Output of a DFT surrogate for real and hypothetical materials (not simulated directly):

NiSe4Si in Cm, No. 8 was studied in ML-HSE06, where its estimated E_gap equals 0.35 eV.

BV3O9 in P21/m was studied in ML-G0W0 with spin-orbit coupling, where its estimated E_gap equals 3.63 eV.

MgSb2Zr in P1, No. 1 was studied in ML-HSE06, where its estimated E_gap equals 0.00 eV.

Within ML-HSE06, InK2LiP2 in Ibam, No. 72 is found to have an estimated E_gap of 2.09 eV.

Within ML-HSE06, V2CoSn2Se7 in Cmcm is found to have an estimated E_gap of 0.05 eV.

Within ML-HSE06, Rh5GaBi in P4/mmm is found to have an estimated E_gap of 0.00 eV.

Within ML-HSE06, CoH4La in P4/nmm, No. 129 is found to have an estimated E_gap of 0.31 eV.

Within ML-HSE06, C7H14NNaO9P2 in P-1, No. 2 is found to have an estimated E_gap of 4.46 eV.

Within ML-G0W0 with spin-orbit coupling, K7LiV4Sb4O24 in C2/c is found to have an estimated E_gap of 5.61 eV.

Within ML-HSE06, AgCaCdLaO4 in P2/c, No. 13 is found to have an estimated E_gap of 3.26 eV.

RaIn4Se7 in P-4 was studied in an ML model of an optimally tuned hybrid, where its estimated E_gap equals 2.54 eV.

Within ML-HSE06, CaMn2F6 in P-1 is found to have an estimated E_gap of 5.21 eV.

Within ML-HSE06, Ba3Ge4O18Tc2 in P-1, No. 2 is found to have an estimated E_gap of 3.33 eV.

CoTi3Zn2(PO4)6 in P1 was studied in ML-HSE06, where its estimated E_gap equals 3.00 eV.

Within ML-GW (G0W0 from r2SCAN), MgTaON in P63mc is found to have an estimated E_gap of 1.68 eV.

C35H27N3O2 in C2 was studied in ML-HSE06, where its estimated E_gap equals 3.46 eV.

Within ML-HSE06, Ba7Ga4O22TiY2Zr2 in C2, No. 5 is found to have an estimated E_gap of 5.04 eV.

O6PbPtTe in P-31c, No. 163 was studied in ML-DD-RSH-CAM, where its estimated E_gap equals 4.01 eV.

GaMnNZr in P21/m, No. 11 was studied in ML-HSE06, where its estimated E_gap equals 0.00 eV.

Within ML-G0W0 with spin-orbit coupling, BiK3O6Pt in P212121, No. 19 is found to have an estimated E_gap of 2.78 eV.

Within ML-HSEsol, Bi2Mg7Zn16Te23 in P1 is found to have an estimated E_gap of 1.07 eV.

GeS5Sn4 in I4, No. 79 was studied in ML-HSE06, where its estimated E_gap equals 0.65 eV.

ScSi3N5 in Pnma was studied in ML-DD-RSH-CAM with spin-orbit coupling, where its estimated E_gap equals 5.03 eV.

MoO36W11 in P1, No. 1 was studied in ML-GW (G0W0 from r2SCAN), where its estimated E_gap equals 2.79 eV.

MnO9Ra3Ti2 in P-3m1, No. 164 was studied in ML-HSE06, where its estimated E_gap equals 2.74 eV.

Within ML-HSE06, CaO10Sr3Yb3 in Fmmm, No. 69 is found to have an estimated E_gap of 0.00 eV.

H8N2O2S7Se7 in P21/c, No. 14 was studied in ML-HSE06, where its estimated E_gap equals 2.31 eV.

Within ML-HSE06, C8H17Cl4V3O4Sn in Ima2, No. 46 is found to have an estimated E_gap of 3.28 eV.

AlClIn2La6 in Fm-3m, No. 225 was studied in ML-HSEsol, where its estimated E_gap equals 0.00 eV.

I6In2Zr in Pnma, No. 62 was studied in ML-HSE06, where its estimated E_gap equals 1.97 eV.

Within ML-DD-r2SCANH with spin-orbit coupling, Hf2SnO6 in P42/mnm is found to have an estimated E_gap of 5.88 eV.

Co3CrHg4Se12Si2 in P-1, No. 2 was studied in ML-HSE06, where its estimated E_gap equals 1.04 eV.